Estimates, from a fitted model

For each compound: ML-estimated compression modulus [gigapascals]; ML-estimated room-temperature thermal conductivity [W/(m K)]; ML-estimated Debye temperature Θ_D [kelvin]; ML-estimated highest phonon frequency [cm-1]; ML-estimated formation enthalpy [eV/at.]
TiIr0.16Co1.84Ge | 192 13.5 408 280 -0.59
LaPS4 | 44.4 1.62 269 580 -1.3
PrVMo | 85 7.3 212 270 0.05
Ba₂.₈₅Sr₀.₁₅SeNbO₈.₅ | 68 1.10 324 910 -2.6
TiZrAlO | 149 20.1 484 520 -1.7
SrSb₂Au | 50 8.9 190 150 -0.61
P₀.₇₅N₀.₂₅ | 42.5 23.4 384 810 -0.03
Fe₃Hg₃P₆N₁₃ | 140 6.7 451 1100 -0.32